Estimates, from a fitted model

# ML-estimated bulk modulus [GPa]; ML-estimated thermal conductivity [W/m·K]; ML-estimated Debye temperature Θ_D [K]; ML-estimated linear thermal expansion coefficient [10⁻⁶/K]; ML-estimated mean atomic volume [Å³]
Mo3Hf2N: 235 21 355 6.2 15.42
SnSe1.8S0.2: 33.7 3.0 186 12 25.5
ISiO₄ (I4₁/amd): 43.2 3.9 336 17 14.25
NbCrMo: 238 34 388 6.1 15.49
BaY₂Al₂Ga₂O₁₀: 141 2.8 508 8 12.52
Al₆₇Cu₂₁.₄W₁₁.₆: 119 29 460 13 15.15
NdMnAsO₀.₈₁F₀.₁₉: 76 3.7 284 13 18.43
Se0.08S0.92PdO2: 36.4 4.8 248 15 15.29